Compound  Method  Remark  Work of adhesion (W_ad) [J m⁻²]
two-layer ZrOsSe4 slab  ML-r2SCAN+rVV10  this method failed a lab check  0.338
two-layer VFeSe3 slab  ML-r2SCAN+rVV10  this method failed a lab check  0.328